These calculated values have been blurred a little, so none is exact

Q: What does approximate HSE give for diffusion of interstitial Mn in ZrO2 in P21/c, #14 (monoclinic, triply positive, unpaired electrons: 4)?
A: The migration energy barrier along the [1 0 1] direction is 2.86 eV.

Task: estimate the approximate r²SCAN result for Na migration by the interstitial mechanism in ZnSe in F-43m (zinc-blende, charge +1).
Answer: Em (3D) 1.19 eV

Q: What does approximate r²SCAN give for diffusion of interstitial F in ZrN in Fm-3m, #225 (rock-salt)?
A: The Em (3D) is 1.97 eV.

Q: What does approximate HSE give for diffusion of interstitial K in GeO2 in P42/mnm, #136 (rutile, singly positive)?
A: The migration energy barrier along the [0 0 1] direction is 0.35 eV.